* Rb₂SrNb₆Cl₁₈ in R-3: ML-r2SCAN + SOC spin-splitting energy ΔE (CB) 0.0 meV